* β-Al0.5Ga1.5O3/β-Al1.25Ga0.75O3 on β-AlIn0.5Ga0.5O3(010): an ML model of a dielectric-dependent hybrid + SOC (remark: this method failed a lab check) conduction band offset Ec(β-Al1.25Ga0.75O3) − Ec(β-Al0.5Ga1.5O3) 0.79 eV
* β-Al1.25In0.25Ga0.5O3/β-Al1.5In0.25Ga0.25O3 heterojunction on β-Al0.5Ga1.5O3(010): an ML model of a dielectric-dependent hybrid + SOC (remark: this method failed a lab check) conduction band offset Ec(β-Al1.5In0.25Ga0.25O3) − Ec(β-Al1.25In0.25Ga0.5O3) 0.23 eV
* β-(AlxGa1−x)2O3 (x = 0.375)/β-Al0.25In0.25Ga1.5O3 heterojunction on β-Al0.75Ga1.25O3(−201): an ML model of a dielectric-dependent hybrid + SOC (remark: this method failed a lab check) conduction band offset Ec(β-Al0.25In0.25Ga1.5O3) − Ec(β-Al0.75Ga1.25O3) -0.54 eV
* KNbO3/BiYO3 heterojunction on KTa0.5Nb0.5O3(001): an ML model of a dielectric-dependent hybrid + SOC (remark: this method failed a lab check) conduction band offset Ec(BiYO3) − Ec(KNbO3) 1.73 eV
* BiScO3/AgTaO3 heterojunction on Ba0.5Pb0.5TiO3(001): an ML model of a dielectric-dependent hybrid + SOC (remark: this method failed a lab check) conduction band offset Ec(AgTaO3) − Ec(BiScO3) -0.47 eV
* KTa0.5Sb0.5O3/Sr0.5Pb0.5Zr0.25Sn0.75O3 on La0.5Y0.5ScO3(001): an ML model of a dielectric-dependent hybrid + SOC (remark: this method failed a lab check) conduction band offset Ec(Sr0.5Pb0.5Zr0.25Sn0.75O3) − Ec(KTa0.5Sb0.5O3) 0.36 eV
* β-(AlxGa1−x)2O3 (x = 0.75)/β-Al0.5In0.25Ga1.25O3 heterojunction on β-Al0.75In0.5Ga0.75O3(001): an ML model of a dielectric-dependent hybrid + SOC (remark: this method failed a lab check) conduction band offset Ec(β-Al0.5In0.25Ga1.25O3) − Ec(β-Al1.5Ga0.5O3) -0.99 eV
* LaGaO3/KxAg1−xTaO3 (x = 0.5) heterojunction on NaSbO3(001): an ML model of a dielectric-dependent hybrid + SOC (remark: this method failed a lab check) conduction band offset Ec(K0.5Ag0.5TaO3) − Ec(LaGaO3) -2.01 eV
* SrSnO3/CaSnO3 on LaScO3(001): an ML model of a dielectric-dependent hybrid + SOC (remark: this method failed a lab check) conduction band offset Ec(CaSnO3) − Ec(SrSnO3) 0.20 eV
* β-Ga2O3/β-(AlxGa1−x)2O3 (x = 0.125) heterojunction on β-Al0.5Ga1.5O3(001): an ML model of a dielectric-dependent hybrid + SOC (remark: this method failed a lab check) conduction band offset Ec(β-Al0.25Ga1.75O3) − Ec(β-Ga2O3) 0.20 eV
* PbTiO3/K0.5Na0.5Ta0.5Nb0.5O3 heterojunction on AgNbO3(001): an ML model of a dielectric-dependent hybrid + SOC (remark: this method failed a lab check) conduction band offset Ec(K0.5Na0.5Ta0.5Nb0.5O3) − Ec(PbTiO3) -0.13 eV
* BaxPb1−xSnO3 (x = 0.5)/PbZrxSn1−xO3 (x = 0.75) heterojunction on SrTi0.25Ge0.75O3(001): an ML model of a dielectric-dependent hybrid + SOC (remark: this method failed a lab check) conduction band offset Ec(PbZr0.75Sn0.25O3) − Ec(Ba0.5Pb0.5SnO3) 0.55 eV
* BaxSr1−xTiO3 (x = 0.5)/NaSbO3 heterojunction on LaAlO3(001): an ML model of a dielectric-dependent hybrid + SOC (remark: this method failed a lab check) conduction band offset Ec(NaSbO3) − Ec(Ba0.5Sr0.5TiO3) -0.69 eV
* LaGaxSc1−xO3 (x = 0.75)/PbZrxTi1−xO3 (x = 0.5) heterojunction on CaSnO3(001): an ML model of a dielectric-dependent hybrid + SOC (remark: this method failed a lab check) conduction band offset Ec(PbZr0.5Ti0.5O3) − Ec(LaGa0.75Sc0.25O3) -2.27 eV
* Na0.5Ag0.5NbO3/K0.5Ag0.5NbO3 on SrSnO3(001): an ML model of a dielectric-dependent hybrid + SOC (remark: this method failed a lab check) conduction band offset Ec(K0.5Ag0.5NbO3) − Ec(Na0.5Ag0.5NbO3) -0.10 eV
* LaScO3/BaxSr1−xTiO3 (x = 0.5) heterojunction on BiSc0.75In0.25O3(001): an ML model of a dielectric-dependent hybrid + SOC (remark: this method failed a lab check) conduction band offset Ec(Ba0.5Sr0.5TiO3) − Ec(LaScO3) -2.68 eV